crystal	space group	system	method	remark	(1+/0) thermodynamic transition level above the valence band edge [eV]
ZrP<sub>2</sub>S<sub>6</sub>	P4<sub>2</sub>/m, tetragonal	arsenic on the sulfur site (As<sub>S</sub>)	ML-r2SCAN with HSE06 band edges	further charges may be stable	1.03
InGa(BO3)2	R-3	O vacancy	ML-DD-RSH-CAM	further charges may be stable	4.52
CsCu<sub>2</sub>VSe<sub>4</sub>	Ama2, orthorhombic	fluorine on the selenium site (F<sub>Se</sub>)	ML-r2SCAN with HSE06 band edges	further charges may be stable	0.65
ordered In<sub>0.25</sub>Sc<sub>0.75</sub>N	Cm, monoclinic	tantalum on the indium site (Ta<sub>In</sub>)	ML-hybrid DFT (HSE06)	further charges may be stable	2.61